C14H8CuAs4S2 (C2/c) was studied in ML-r2SCAN+rVV10, where its valence-band density-of-states effective mass equals 6.4 m_e.